# Surrogate-model predictions

film of AuPb2 on 4H-SiC(000-1)
functional: ML-r2SCAN
interface energy E_int: 1.74 J m⁻²

film of NbCr2 on AlGaAs2(110)
functional: ML-r2SCAN
interface energy E_int: 0.87 J m⁻²

NbH2 on O-terminated diamond(001)
functional: ML-r2SCAN
interface energy E_int: -4.03 J m⁻²

film of HfCo on AlN(000-1)
functional: ML-r2SCAN
interface energy E_int: 2.31 J m⁻²

ZrGa2 on CdTe(001)
functional: ML-r2SCAN
interface energy E_int: 0.64 J m⁻²

film of WIr on ZnTe(110)
functional: ML-r2SCAN
interface energy E_int: 1.60 J m⁻²

film of W2B on GaN(000-1)
functional: ML-r2SCAN
interface energy E_int: 2.56 J m⁻²

film of TaPd3 on AlP(001)
functional: ML-r2SCAN
interface energy E_int: 0.70 J m⁻²